# Output of a DFT surrogate for materials that may not exist

According to ML-r²SCAN, monoclinic Sr2RhSbO6 in P21/c (T = 300 K) has a median mean free path of heat-carrying phonons of 16.3 nm.

At the ML-r²SCAN level, cubic Sm3Cu3Sb4 in I-43d (T = 300 K) shows a median mean free path of heat-carrying phonons of 30.7 nm.

At the ML-r²SCAN+U level, monoclinic CaNi2SO6 in P21/c (T = 300 K) shows a median mean free path of heat-carrying phonons of 14.5 nm.

At the ML-r²SCAN+U level, orthorhombic MgZnSnO4 in Imma (T = 300 K) shows a median mean free path of heat-carrying phonons of 154 nm.

At the ML-r²SCAN+U level, tetragonal NaMnAgBr4 in P4/nmm (T = 300 K) shows a median mean free path of heat-carrying phonons of 6.0 nm.

According to ML-r²SCAN+U, hexagonal Ca5Cr3O12Br in P63 (T = 300 K) has a median mean free path of heat-carrying phonons of 9.8 nm.

At the ML-r²SCAN+rVV10 level, Hg2CdTe3 in Cc (at 300 K) shows a median mean free path of heat-carrying phonons of 13.3 nm.

According to ML-r²SCAN+rVV10, C2H2CaO4 in P43212 (at 300 K) has a median mean free path of heat-carrying phonons of 7.4 nm.

At the ML-r²SCAN+rVV10 level, Bi2S5 in Cc (at 300 K) shows a median mean free path of heat-carrying phonons of 10.8 nm.

According to ML-r²SCAN, rhombohedral La3O3Se in R-3 (T = 300 K) has a median mean free path of heat-carrying phonons of 70 nm.

According to ML-r²SCAN+U, trigonal Sr3Mn2TiO9 in P-3m1 (T = 300 K) has a median mean free path of heat-carrying phonons of 11.2 nm.

At the ML-r²SCAN+rVV10 level, triclinic Tb6MgAl2CuS14 in P-1 (T = 300 K) shows a median mean free path of heat-carrying phonons of 32.7 nm.